Approximate values: calculated results with some random noise added.

For interstitial Ga diffusion in zircon-type ZrSiO4 (3+ charge state), approximate HSE06 gives the E_m along [0 0 1] as about 0.2 eV.
The short answer is that the approximate r2SCAN binding energy between a solute atom and a vacancy (positive if favourable) for Zr migration by the vacancy mechanism in Ag (Fm-3m, fcc, on Ag's site, paired with a vacancy of Ag) is -0.10 eV.
This section concerns a Σ3(112) grain boundary in W with F in hole 1 and P in hole 3 and S for its tight atom, in a 3-fold cell, whose mean segregation energy ΔE_seg per point defect in approximate r2SCAN (Ansatz, on a learned potential's structure, mesh ang: 32) is -0.21 eV.
For reference, the approximate r2SCAN+rVV10 with HSE06 band edges valence band offset ΔE_v (positive if lower in ZrS3) for SiO2 (110) (I-42d) grown on monoclinic ZrS3 (001) is -2.12 eV.
With exchange and correlation described by approximate HSE06+SOC, the conduction band offset ΔE_c (positive if lower in GaAs0.1875P0.8125) for the GaAs1−xPx (x = 0.8125)/AlAs1−xPx (x = 0.875) heterojunction (substrate: GaP(110)) is about -0.68 eV.
With the approximate r2SCAN functional, the complex binding energy for (S_O–S_O)^{+2} from S_O^{0} + S_O^{+2} (positive means attraction) for S on O's site next to S on O's site in β-Ga2O3 (C2/m) works out to 1.1 eV.
Q: What is the approximate HSE06 metastable (0/-1) defect level above the top of the valence band for a substitutional Si impurity at the Ga site adjacent to interstitial O in IGZO (P2/m, atomically ordered alloy)? A: 1.13 eV.
At the approximate HSE06 level, the segregation energy E_seg from the GaAs interior for interfacial Al occupying Ga or In lattice sites in the In0.5Ga0.5P/GaAs(001) heterostructure (impurity sheet density 1.56×10¹⁴ cm⁻²) is -0.1 eV.
Result for F on O's site next to Mg on Al's site in α-Al2O3 (R-3c), approximate r2SCAN level, lowest energy found at a separation of 3.22 Å relative to the nearest-neighbor pair (charge state 0): about 0.2 eV.
In the approximate HSE06 description of a substitutional P impurity adjacent to interstitial Ni in diamond cubic silicon, the complex binding energy for neutral pair from neutral constituents (positive means attraction) is about -0.22 eV.
For the E_m along [0 1 0] of interstitial vanadium diffusion in ordered crystalline IGZO (4+ charge state, unpaired electrons: 1) (remark: In r2SCAN a form with the displaced host atom further from the guest, or the host further rearranged, lies up to 0.4 eV below the lowest compact form), approximate HSE06 yields 1.33 eV.
The approximate r2SCAN prediction for the segregation energy E_seg from the In0.5Ga0.5P interior of Se in place of P at the interface of In0.5Al0.5P on In0.5Ga0.5P(001) (0.78×10¹⁴ per cm²) is 0.1 eV.
Using approximate HSE06, we find that the (-3/-4) defect level above the top of the valence band for O on N's site next to a vacancy of N in beta-Si3N4 (P63/m) (remark: the host may rearrange around O_N–v_N(-3); the host may rearrange around O_N–v_N(-4); O_N–v_N(-4) may not be converged) is 5.38 eV.
Our approximate HSE06 estimate of the complex binding energy for (Ga_Al–V_Al)^{-2} from Ga_Al^{0} + V_Al^{-2} (positive means attraction) for Ga on Al's site next to a vacancy of Al in wurtzite AlN (P63mc) (remark: Ga_Al–v_Al can rearrange into a lower defect; v_Al can rearrange into a lower defect) is 0.4 eV.
Note on C in place of Ge or Si at the interface of Si0.5Ge0.5 on Si(001) (1.69×10¹⁴ per cm²) (remark: the alloy is an ordered stand-in): band offset shift (Si0.5Ge0.5 − Si) with approximate r2SCAN is about 0.03 eV.
According to approximate r2SCAN+rVV10 with HSE06 band edges, the electron injection barrier for monoclinic Sr2Ru3O10 (100)/orthorhombic SrBi2Ta2O9 (110) (remark: this method failed a lab check: a barrier's change between two metals on one substrate) equals 2.62 eV.
The predicted lowest energy found at a separation of 4.41 Å relative to the nearest-neighbor pair (charge state -2) for a Ge monovacancy adjacent to an O monovacancy in rutile germanium dioxide (P4_2/mnm) (remark: v_Ge–v_O can rearrange into a lower defect), using approximate r2SCAN, is about 1.7 eV.
Approximate r2SCAN | the In0.25Ga0.75As/GaAs(001) heterojunction with an interfacial O_As defect (impurity sheet density 1.56×10¹⁴ cm⁻²) | segregation energy E_seg from the GaAs interior | about -0.33 eV
